Estimated by a model fitted to DFT

{"compound": "P-31c Ti6O(10-10) on I4/mcm Zr2Ni(110)", "method": "ML-r2SCAN+rVV10", "work per unit area to separate the interface into two free surfaces [J/m^2]": 4.01}
{"compound": "P2₁/m molybdenum ditelluride (001)/Immm LiC(011)", "method": "ML-r2SCAN+rVV10", "remark": "this method failed a lab check: work of separation", "work per unit area to separate the interface into two free surfaces [J/m^2]": 0.33}
{"compound": "I4/mmm Cs2HgO2(101) on Fm-3m Mg2Si(111)", "method": "ML-r2SCAN+rVV10", "work per unit area to separate the interface into two free surfaces [J/m^2]": 0.9}
{"compound": "Fd3̄m Pd₁₃Te₃(100)/F4̄3m gallium nitride (100)", "method": "ML-r2SCAN+rVV10", "remark": "this method failed a lab check: work of separation", "work per unit area to separate the interface into two free surfaces [J/m^2]": 3.68}
{"compound": "P6₃/mmc terbium(101̄0)/Cmcm CaTi₂O₄(021)", "method": "ML-r2SCAN+rVV10", "work per unit area to separate the interface into two free surfaces [J/m^2]": 3.15}
{"compound": "Pm3̄m NdHg(100)/I4̄2d copper gallium diselenide (101)", "method": "ML-r2SCAN+rVV10", "remark": "this method failed a lab check: work of separation", "work per unit area to separate the interface into two free surfaces [J/m^2]": 2.28}
{"compound": "Pm3̄m TmAu(110)/Pmmn Ag₃Sn(001)", "method": "ML-r2SCAN+rVV10", "work per unit area to separate the interface into two free surfaces [J/m^2]": 2.14}
{"compound": "R-3 SbI3(01-12) on I-42d CuInSe2(101)", "method": "ML-r2SCAN+rVV10", "work per unit area to separate the interface into two free surfaces [J/m^2]": 0.33}
{"compound": "Pm3̄m MgAu(110)/P3₁21 barium zincate (101̄0)", "method": "ML-r2SCAN+rVV10", "remark": "this method failed a lab check: work of separation", "work per unit area to separate the interface into two free surfaces [J/m^2]": 1.41}
{"compound": "C2/c zirconium molybdate (201̄)/R3̄m sodium yttrium sulfide (0001)", "method": "ML-r2SCAN+rVV10", "work per unit area to separate the interface into two free surfaces [J/m^2]": 0.51}
{"compound": "brookite-structured titanium dioxide (001) covered by magnesium(0001)", "method": "ML-r2SCAN+rVV10", "remark": "this method failed a lab check: a work of adhesion's change between two substrates", "reversible work per unit area to separate the interface into two free surfaces [J/m^2]": 1.39}
{"compound": "Pm3̄m LaCd(100)/P6/mmm niobium diboride (0001)", "method": "ML-r2SCAN+rVV10", "work per unit area to separate the interface into two free surfaces [J/m^2]": 3.86}
{"compound": "Cmcm zirconium monosilicide (001)/Cmc2₁ molybdenum diphosphide (010)", "method": "ML-r2SCAN+rVV10", "work per unit area to separate the interface into two free surfaces [J/m^2]": 2.17}
{"compound": "Fm3̄m niobium carbide (100)/P4₂/mnm cobalt(II) fluoride (110)", "method": "ML-r2SCAN+rVV10", "remark": "this method failed a lab check: work of separation", "work per unit area to separate the interface into two free surfaces [J/m^2]": 1.32}
{"compound": "Pm3̄m barium zirconate (110)/Pbam Bi₂Al₄O₉(100)", "method": "ML-r2SCAN+rVV10", "work per unit area to separate the interface into two free surfaces [J/m^2]": 1.22}
{"compound": "P4mm barium titanate (110)/F4̄3m ScPdSb(110)", "method": "ML-r2SCAN+rVV10", "work per unit area to separate the interface into two free surfaces [J/m^2]": 1.6}
{"compound": "Fm3̄m diiridium phosphide (100)/Pa3̄ MgSe₂(100)", "method": "ML-r2SCAN+rVV10", "remark": "this method failed a lab check: work of separation", "work per unit area to separate the interface into two free surfaces [J/m^2]": 2.35}
{"compound": "P3̄m1 nickel ditelluride (0001)/R3̄m yttrium oxyfluoride (0001)", "method": "ML-r2SCAN+rVV10", "remark": "this method failed a lab check: work of separation", "work per unit area to separate the interface into two free surfaces [J/m^2]": 0.34}
{"compound": "I4/mcm Zr₂Ni(101)/I4/mcm dihafnium silicide (101)", "method": "ML-r2SCAN+rVV10", "work per unit area to separate the interface into two free surfaces [J/m^2]": 4.12}
{"compound": "Pm3̄m scandium trialuminide (100)/I4̄ Zr₃Te(100)", "method": "ML-r2SCAN+rVV10", "work per unit area to separate the interface into two free surfaces [J/m^2]": 2.69}
{"compound": "P6₃/mmc molybdenum disulfide (0001)/I4/mmm Na₄OI₂(001)", "method": "ML-r2SCAN+rVV10", "work per unit area to separate the interface into two free surfaces [J/m^2]": 0.24}
{"compound": "Pm-3m NbRh3(111) on Pa-3 SrN2O6(111)", "method": "ML-r2SCAN+rVV10", "remark": "this method failed a lab check: work of separation", "work per unit area to separate the interface into two free surfaces [J/m^2]": 0.82}
{"compound": "C2/m Hf₂Te(100)/P4₂/n Nb₃Si(110)", "method": "ML-r2SCAN+rVV10", "work per unit area to separate the interface into two free surfaces [J/m^2]": 3.04}
{"compound": "Si-terminated lanthanum oxyorthosilicate (010) covered by nickel(001)", "method": "ML-r2SCAN+rVV10", "remark": "this method failed a lab check: a work of adhesion's change between two substrates", "reversible work per unit area to separate the interface into two free surfaces [J/m^2]": 1.18}